Estimates, from a fitted model

For each compound: ML-estimated band gap [eV]; ML-estimated bulk modulus [gigapascals]; ML-estimated formation enthalpy [eV/atom]; ML-estimated Debye temperature [K]; ML-estimated elastic modulus E [GPa]
Sr4TaAl0.3In0.7O8 = 4.44 123 -3.13 413 157
Co(ClO3)2 = 4.61 23.1 -0.32 274 34.4
CeNbS4 = 1.39 71 -1.61 294 77
Ga3AgTe5 = 1.19 37.5 -0.40 194 48.9
Zn2SnSe4 = 1.77 37.9 -0.66 227 54
MgCr2Se4 = 1.41 74 -0.93 266 71
monoclinic Bi7I11O5 (C2) = 1.46 24.2 -0.77 122 32.3
Ba0.97Li2Eu0.03GeS4 = 3.34 43.2 -1.48 292 55